Machine-learning estimates, not calculations

beta-SiC, As_Si-O_C pair
functional: surrogate HSE06
remark: shallow levels aren't counted
+2/+1 charge-state transition energy above the VBM: 0.58 eV

β-Ga2O3, complex of interstitial Be and a single Si atom replacing Ga at nearest-neighbour separation
functional: surrogate HSE06
pair binding energy for a Fermi level at the conduction band's bottom: 0.06 eV

α-Al2O3, C on O's site next to interstitial Co
functional: ML-HSE06
binding energy for all-neutral constituents: 5.06 eV

HfO2, -1 state of interstitially diffusing Al, monoclinic
functional: ML-HSE06
rate-limiting migration barrier: 2.23 eV

wurtzite ZnO (P63mc), K at a site normally held by Zn paired with a vacancy on the O sublattice at nearest-neighbour distance
functional: ML-predicted HSE06
binding energy at E_F = the conduction band's bottom: 0.76 eV

ceria (CeO2) (Fm-3m), nearest-neighbor pair of substitutional Sr on the Ce sublattice and B in place of one Ce atom
functional: ML-estimated HSE06
remark: shallow levels aren't counted
+2/+1 level relative to the VBM: 0.42 eV

α-quartz SiO2, extra F atom between lattice sites paired with the Cu interstitial at nearest-neighbour distance
functional: estimated HSE06
remark: shallow levels aren't counted
0/-2 level, VBM-referenced: 6.74 eV

bixbyite In2O3, S on the O sublattice and an interstitial F atom side by side
functional: surrogate HSE06
energy gain upon S_O(+6) + F_i(-1) → S_O–F_i(+5): 2.42 eV

baddeleyite (ZrO2), Ag_Zr-F_i pair
functional: surrogate HSE06
fixed-charge binding energy (q = -2): 1.2 eV

cubic BN, complex of a Cl_N substitution and a Lu_B substitution
functional: ML-HSE06
fixed-charge binding energy (q = +2): 0.48 eV

Si2N2O (Cmc21), nearest-neighbour configuration of Ti occupying one Si site and C at a site normally held by O
functional: ML-HSE06
binding energy of the neutral pair: -0.12 eV

α-GaN, complex of Ni substituting for Ga and Sn in place of one Ga atom
functional: surrogate HSE06
reaction energy gain for Ni_Ga(0) + Sn_Ga(+1) → Ni_Ga–Sn_Ga(+1): 0 eV

GaAs, Cr_i [+3], zinc-blende
functional: ML-HSE06
migration enthalpy: 1.29 eV

bulk 2H-WSe2, Al_W-Nb_W complex
functional: estimated HSE06
neutral complex dissociation energy: 0.26 eV

zinc-blende ZnSe, Ca on Zn's site next to Cd on Zn's site
functional: ML-predicted HSE06
binding energy (positive if they attract) (Ca_Zn(0) + Cd_Zn(0) → Ca_Zn–Cd_Zn(0)): 0.03 eV

ZrSiO4 (I41/amd), C on O moving with a neighbouring V_O [-2], zircon-type
functional: ML-r2SCAN
kinetic barrier to long-range diffusion: 3.9 eV

diamond cubic Si (Fd-3m), Se_Si-H_i complex
functional: ML-HSE06
binding energy (positive if they attract) (Se_Si(0) + H_i(+1) → Se_Si–H_i(+1)): 1.77 eV

rutile SnO2 (P42/mnm), substitutional Cd on the Sn site and one H atom in an interstitial position on neighbouring sites
functional: ML-HSE06
remark: shallow levels aren't counted
E(0/-1) − E_VBM: 0.88 eV

zinc-blende InP, Ti on the In sublattice and a single C atom replacing P side by side
functional: ML-predicted HSE06
binding energy with the Fermi level at the conduction band's bottom: 0.09 eV

rhombohedral LaAlO3, interstitial Cu beside Ge at an Al site
functional: ML-estimated HSE06
remark: shallow levels aren't counted
E(+3/+2) − E_VBM: 2.01 eV

Al (Fm-3m), P substituting Al and migrating via a Al vacancy, fcc
functional: ML-r2SCAN
migration barrier: 1.32 eV